Estimates, from a fitted model

# ML-estimated energy gap [electron-volts]; ML-estimated formation enthalpy [eV/atom]; ML-estimated room-temperature thermal conductivity [W/(m K)]; ML-estimated Vickers hardness [GPa]; ML-estimated linear thermal expansion coefficient [10⁻⁶/K]
VN3 = 1.2, -0.13, 14, 8.3, 13.0
KCu3S1.96Se0.04 = 1.5, -0.60, 0.78, 1.06, 29.4
Cs2HgAsS4 = 2.7, -0.81, 0.51, 0.88, 27.4
BaLi2S4Si = 4.2, -1.64, 1.9, 2.89, 15.7
Ba4Te7 = 1.3, -1.47, 1.1, 1.46, 17.2
V0.75Si0.25O = 0.60, -2.29, 6.0, 10.0, 10.3
BaLaAgS3 = 2.7, -1.91, 1.0, 2.16, 13.8
Ag2LaI5 = 2.9, -1.05, 0.33, 0.78, 23.3
Al0.95Ga0.05As0.4Sb0.6 = 1.6, -0.38, 11, 4.62, 4.6
Li5HN2 = 2.9, -0.53, 4.9, 4.37, 22.0
MnSe2O5.88S0.12 = 3.3, -1.25, 2.1, 3.23, 16.9
Nd1.8Sm0.2SnS5 = 1.5, -1.69, 1.1, 3.29, 13.1
Sn0.96Au0.0099Zr0.0001Mo0.03S2 = 1.9, -0.50, 3.6, 2.27, 11.0
NaZr2Al0.1Ti0.9F11 = 2.8, -3.73, 1.5, 4.98, 10.8
MnTe1.9S0.1 = 0.77, -0.44, 1.4, 1.82, 18.7
Zn0.3Ga0.1P0.7S0.9 = 2.2, -0.52, 2.3, 3.34, 9.6
La2Hg3O6 (R-3c, #167) = 2.9, -2.00, 1.5, 3.23, 10.2
DyIn3Br12 = 3.6, -1.30, 0.55, 0.64, 28.0
Zr0.7Hf0.3O2 = 5.1, -3.83, 4.9, 10.4, 7.0
CdH4Br2O8 = 4.9, -0.54, 1.1, 1.86, 30.2
CeS0.4Se1.6O8 = 3.4, -1.68, 2.1, 3.26, 14.5
CdPbO3 = 1.9, -1.14, 4.5, 3.77, 8.5
Ag3SBr0.49I0.51 = 1.0, -0.22, 0.24, 0.56, 21.8
AgLaGeSe4 = 1.9, -1.02, 0.64, 2.34, 11.8